Mg1 S4 Zn3 in R3c, No. 161 by ML-evGW0 → predicted band gap 4.20 eV
In (101) [I4/mmm]/SrO2 (001) [I4/mmm] interface by ML-r2SCAN+rVV10 with HSE06 band edges (remark: this method failed a lab check) → n-type barrier height 2.58 eV
TaC on ZnTe(001) by ML-r2SCAN meta-GGA → areal energy density of the interface 1.40 J/m2
Ba18Zn7Ni7SnRh in P-1 by ML-r2SCAN meta-GGA → plasma energy ħω_p 1.38 eV
B2 Rh3 Si2 in Cmmm, No. 65 by ML-r2SCAN, quasi-harmonic to first order → average linear CTE at 300 K (r2SCAN) 9.1 10⁻⁶/K
CuZrRuO5 in P212121, at 300 K by ML-r2SCAN meta-GGA → isotopically pure lattice thermal conductivity 4.1 W/(m·K)
bilayer BeTeO3 by ML-r2SCAN+rVV10 (remark: this method failed a lab check) → reversible work of separation per unit interface area 0.392 J/m2
ZnHf2O5 in Pca21, at 300 K by ML-r2SCAN meta-GGA → isotopically pure lattice thermal conductivity 4.0 W/(m·K)
W on CdSe(000-1) by ML-r2SCAN meta-GGA → areal energy density of the interface 1.70 J/m2
Ba2 In1 Pr1 Te5 in Cmc2_1, No. 36 by ML-r2SCAN+rVV10 → average electron effective mass 0.259 m0
AgNbO3/LaSc0.75Lu0.25O3 interface, pseudomorphic on Sr0.5Pb0.5Sn0.75Ti0.25O3(001) by an ML model of a dielectric-dependent hybrid with spin–orbit coupling (remark: this method failed a lab check) → valence band offset (AgNbO3 relative to LaSc0.75Lu0.25O3) 0.50 eV
Co1 F6 Fe1 in P-1, No. 2, 300 K by ML-r2SCAN+U → isotopically pure lattice thermal conductivity 5.6 W/(m·K)